ML-r²SCAN gives Al on amorphous SiO2 (remark: a learned potential made the glass) an unrelaxed work of adhesion of 0.86 J/m².